- triclinic Li3NbO4 in P-1: ML-r²SCAN (remark: without LO-TO splitting) top zone-centre optical mode 799 cm^-1
- orthorhombic LiAgSiS3 in C2221: ML-r2SCAN+rVV10 (remark: without LO-TO splitting) top zone-centre optical mode 563 cm^-1
- orthorhombic CaCdHf2O6 in Pmc21: ML-r²SCAN (remark: without LO-TO splitting) top zone-centre optical mode 784 cm^-1
- rhombohedral Mg4Ni5Sb4 in R3m: ML-r²SCAN (remark: without LO-TO splitting) top zone-centre optical mode 278 cm^-1
- rhombohedral NaTmS2 in R-3m: ML-r²SCAN (remark: without LO-TO splitting) top zone-centre optical mode 284 cm^-1
- cubic Mg3Ta2Fe18 in Fd-3m: ML-r²SCAN (remark: without LO-TO splitting) top zone-centre optical mode 363 cm^-1
- monoclinic CsK3Fe4Si4O16 in P21: ML-r2SCAN+U (remark: without LO-TO splitting) top zone-centre optical mode 1067 cm^-1
- orthorhombic La2Ni2AlC in Immm: ML-r²SCAN (remark: without LO-TO splitting) top zone-centre optical mode 824 cm^-1